# Approximate values from a learned model for possibly hypothetical materials

With ML-r²SCAN with HSE06's shift, we obtain for amorphous Al57Ni43 oxide (remark: a learned potential made the glass; this method failed a lab check) an estimated Tauc gap of 4.4 eV. With ML-r²SCAN, we obtain for amorphous La72Hf22Mg6 oxide (remark: a learned potential made the glass) a DC dielectric constant of 25. Calculations on a film of BaF₂(111) (Fm3̄m) on La₂Hf₂O₇(110) (Fd3̄m) with ML-r²SCAN+rVV10 with HSE06 band edges yield a valence band offset (BaF₂ relative to La₂Hf₂O₇) of -2.6 eV. With ML-r²SCAN+rVV10, we obtain for Bi₄Te₅Se (space group P2/m) an estimated band gap of 0.5 eV.